crystal	space group	method	plasma energy [eV]
La₃Zr₄Mn₂Ni₄P₂	I4/mmm, tetragonal	ML-r2SCAN meta-GGA	2.10